Task: estimate the ML-r²SCAN+rVV10 result for Ag₂CaSnSe₄ (I-42m).
Answer: hole mass parallel to the c-axis 0.80 m0

Q: What does ML-r²SCAN+U give for V₂W₃O₁₄ (P4₂)?
A: The hole mass parallel to the c-axis is 6.6 m0.

Task: estimate the ML-DFT-r2SCAN result for NaCaScGeO₅ (Cmme).
Answer: hole mass parallel to the c-axis 2.19 m0

Task: estimate the ML-DFT-r2SCAN result for Ba₂AuVO₆ (Cmc2₁).
Answer: hole mass parallel to the c-axis 2.05 m0

Task: estimate the ML-r²SCAN+rVV10 result for NaAcSe₂ (R-3m).
Answer: hole mass parallel to the c-axis 0.86 m0

Task: estimate the ML-DFT-r2SCAN result for AgGaGeO₄ (I-4).
Answer: hole mass parallel to the c-axis 8.4 m0

Task: estimate the ML-r²SCAN+rVV10 result for thallous sulfide (Tl₂S) (P6₃/mmc).
Answer: hole mass parallel to the c-axis 0.31 m0

Q: What does ML-DFT-r2SCAN give for KAgMnTe₂ (P3m1)?
A: The hole mass parallel to the c-axis is 3.2 m0.

Task: estimate the ML-r²SCAN+U result for NaPdCrO4 (Imma).
Answer: hole mass parallel to the c-axis 6.7 m0

Task: estimate the ML-r²SCAN+rVV10 result for K₂SrCdBiSb (Pmc2₁).
Answer: hole mass parallel to the c-axis 0.78 m0

Q: What does ML-DFT-r2SCAN give for Na₈P₂S (Immm)?
A: The hole mass parallel to the c-axis is 5.3 m0.

Task: estimate the ML-DFT-r2SCAN result for Ge₂Te₃ (P-3).
Answer: hole mass parallel to the c-axis 0.61 m0

Task: estimate the ML-r²SCAN+rVV10 result for C₆I₁₀Br₂Cl₂CuN₈ (P2₁/c).
Answer: hole mass parallel to the c-axis 3.6 m0

Q: What does ML-DFT-r2SCAN give for Y₁₆Bi₁₅CrO₄₈ (Pca2₁)?
A: The hole mass parallel to the c-axis is 7.2 m0.

Q: What does ML-DFT-r2SCAN give for MgPtTeO6 (P312)?
A: The hole mass parallel to the c-axis is 2.35 m0.

Task: estimate the ML-r²SCAN+U result for PtMnTeO₆ (P4₂nm).
Answer: hole mass parallel to the c-axis 9.6 m0

Task: estimate the ML-r²SCAN+U result for BaMnSn3O9 (P-6c2).
Answer: hole mass parallel to the c-axis 4.4 m0

Q: What does ML-r²SCAN+rVV10 give for Ge10H8AgClN2 (C2/c)?
A: The hole mass parallel to the c-axis is 0.94 m0.

Task: estimate the ML-DFT-r2SCAN result for LiSrLaF₆ (P3).
Answer: hole mass parallel to the c-axis 6.0 m0

Task: estimate the ML-DFT-r2SCAN result for Rb₂B₂O(OH)₆ (Aea2).
Answer: hole mass parallel to the c-axis 14.3 m0

Q: What does ML-r²SCAN+rVV10 give for Ba7Na8MnBi8 (P-1)?
A: The hole mass parallel to the c-axis is 1.54 m0.

Q: What does ML-DFT-r2SCAN give for K₂Ge(CN)₆ (Cm)?
A: The hole mass parallel to the c-axis is 9.5 m0.

Task: estimate the ML-r²SCAN+U result for Li₁₂Mo₅O₁₇ (P-1).
Answer: hole mass parallel to the c-axis 5.7 m0

Task: estimate the ML-DFT-r2SCAN result for Cu₄B₂ON₄ (Cmce).
Answer: hole mass parallel to the c-axis 1.74 m0

Task: estimate the ML-r²SCAN+rVV10 result for Sr₉Li₂BeTe₈S₃ (C2/c).
Answer: hole mass parallel to the c-axis 0.77 m0

Task: estimate the ML-DFT-r2SCAN result for GeFe4O7 (Pmn21).
Answer: hole mass parallel to the c-axis 15.3 m0

Task: estimate the ML-r²SCAN+rVV10 result for NbRhS₄ (Pmn2₁).
Answer: hole mass parallel to the c-axis 5.0 m0

Task: estimate the ML-r²SCAN+rVV10 result for Mg3HgCl8 (R-3m).
Answer: hole mass parallel to the c-axis 4.2 m0

Q: What does ML-DFT-r2SCAN give for KZnAuF6 (P42nm)?
A: The hole mass parallel to the c-axis is 9.4 m0.

Q: What does ML-DFT-r2SCAN give for Sr₃CaIrO₆ (R-3c)?
A: The hole mass parallel to the c-axis is 2.36 m0.

Task: estimate the ML-r²SCAN+rVV10 result for Cs₄YNp₃S₈ (P-1).
Answer: hole mass parallel to the c-axis 7.9 m0

Q: What does ML-DFT-r2SCAN give for SrSbO₃ (R-3)?
A: The hole mass parallel to the c-axis is 0.75 m0.